About these data: all values are estimated by a machine-learned model of the named method and are neither calculated nor measured. Some random noise has been added.

ML-estimated r2SCAN | the W(110)-on-HfO2(-111) (baddeleyite structure) interface carrying 11.5 atoms/nm² of C (remark: not checked against measurements) | relaxed adhesion energy (work per area to split the interface, minimized over which surface keeps the impurity) | about 0.76 J/m²
Our ML-estimated r2SCAN estimate of the work of separation for the interface between Ta(110) and rock salt-type MgO(001) containing 9.9e14 O atoms per square centimetre (remark: not checked against measurements) is about 0.1 J/m².
As for the Ir(111)/B-type pentoxide-type Ta2O5(111) stack with 2.0 atoms/nm² of Cl between the layers (remark: not checked against measurements), the relaxed work of separation with ML-estimated r2SCAN comes out at 0.1 J/m2.
With the ML-estimated r2SCAN+rVV10 functional, the relaxed work of separation (cost per unit area of detaching the film, with the impurity on the more favourable face) for Hf(0001) deposited over 7.5 atoms/nm² of N on baddeleyite-type HfO2(111) (remark: this method failed a lab check: a work of adhesion's change between two substrates) works out to about 2.2 J/m2.
Within the ML-estimated r2SCAN+rVV10 approximation, the work of separation (relaxed, with the impurity staying on whichever surface gives the lower energy) for an overlayer of Tl(0001) on Fe2P-type Pd2Si(0001) with 4.8e14 atoms/cm² of C at the buried interface (remark: this method has passed no lab check, and failed one on pairs that react) takes the value 1.37 J/m².
The ML-estimated r2SCAN result for the relaxed separation work of TiN(001) deposited over 0.46 ML of Cl on TaN-ended Ta2N(11-21) (ε-Fe2N structure) (remark: not checked against measurements) is 0.5 J/m2.
Entry for a layer of Ta(110) on a substrate of TiN(001) (rock salt structure) with O at 5.6 atoms per nm² sandwiched between them (remark: not checked against measurements): ML-estimated r2SCAN interfacial work of separation (both surfaces relaxed, impurity retained by the one that binds it more strongly) = 1.07 J/m2.
According to ML-estimated r2SCAN, the relaxed adhesion energy (work per area to split the interface, minimized over which surface keeps the impurity) for the Co(0001)/pseudobrookite-type Ta3N5(011) boundary decorated with 8.0 O atoms per square nanometre (remark: not checked against measurements) equals 0.83 J/m2.
The value we adopt for the ML-estimated r2SCAN+rVV10 relaxed work of separation (cost per unit area of detaching the film, with the impurity on the more favourable face) of an overlayer of Ag(111) on Ca-ended CaSnO3(010) (orthorhombic perovskite structure) with 1.2e15 Si atoms per square centimetre at the buried interface (remark: this method failed a lab check: a work of adhesion's change between two substrates) is about 1.5 J/m2.
As for Sn(100) on Al-ended V2AlC(0001) (211 MAX structure) with Ti impurities at 3.5e14 cm⁻² trapped beneath the film (remark: not checked against measurements), the work of separation after relaxation with ML-estimated r2SCAN comes out at 1.6 J/m².
